These calculated values have been blurred a little, so none is exact.

With approximate HSE06, the metastable transition level (+8/+7) below E_c for S on the O site adjacent to S on the O site in monoclinic hafnium dioxide (remark: the host may rearrange around S_O–S_O(+8); S_O–S_O(+8) may not be converged; a level of S_O–S_O may be missing) is about 4.69 eV.
The approximate r²SCAN partitioning energy (bulk Si0.5Ge0.5 minus bulk Si) for Sb in place of Ge or Si at the interface of Si0.5Ge0.5 on Si(001) (1.69×10¹⁴ per cm²) (remark: the alloy is an ordered stand-in) is about 0.1 eV.
This section concerns Al on Hf's site next to Ta on Hf's site in HfZrO4 (Pc, an ordered alloy), whose binding energy E_b (neutral defects, energy released on pairing) in approximate HSE06 is 3.6 eV.
Approximate r²SCAN with HSE06 band edges puts the electron injection barrier for a HfSi contact to Si(111), with interfacial Li (remark: this method failed its lab check) at about 0.0 eV.
In approximate PBE0, the binding energy E_b (Sn_Hf^{-2} + H_i^{-1} ⇌ (Sn_Hf-H_i)^{-3}, energy released on pairing) associated with Sn on the Hf site adjacent to H at an interstitial site in monoclinic hafnium dioxide (P21/c) is 0.10 eV.
Going by approximate r²SCAN, the energy barrier for migration within the (0 0 1) plane for interstitial Na diffusion in wurtzite zinc(II) oxide (singly positive) should be 0.84 eV.
The valence band offset of the first layer with respect to the second layer for the junction between InSb and Hg0.125Cd0.25Mg0.625Te, strained to InSb (110), according to approximate HSE06 with spin–orbit coupling, is about 1.13 eV.
